Machine-learning estimates, not calculations

Calculations on F on C's site next to S on C's site in 4H-SiC in P63mc with estimated HSE06 (remark: shallow levels aren't counted) yield a (+/0) charge transition level above the VBM of 2.76 eV.

Calculations on the Al_Hf–Cu_Hf pair in monoclinic HfO₂ in P2₁/c, No. 14 with ML-predicted HSE06 (remark: shallow levels aren't counted) yield a (−/2−) charge transition level above the VBM of 1.41 eV.

Calculations on the Sc_Al–V_Al pair in corundum (Al₂O₃) with estimated HSE06 (remark: shallow levels aren't counted) yield a (−/2−) charge transition level above the VBM of 1.81 eV.

With estimated HSE06, we obtain for the Cl_C–P_C pair in cubic diamond (C) (remark: shallow levels aren't counted) a (0/−) charge transition level above the VBM of 3.36 eV.